Predictions of a model fitted to DFT for known or invented materials (not first-principles results)

When Y$_7$AsS$_5$ in Cmcm, No. 63 is calculated with ML-r2SCAN+rVV10, the formation energy is -2.1 eV per atom.